Predictions of a model fitted to DFT for real and hypothetical materials.

| crystal | space group | system | method | surface energy per unit area [J/m^2] |
|---|---|---|---|---|
| YSc₂Sb (yttrium scandium antimonide) | #178 | (11-22) surface | ML-DFT-r2SCAN | 1.10 |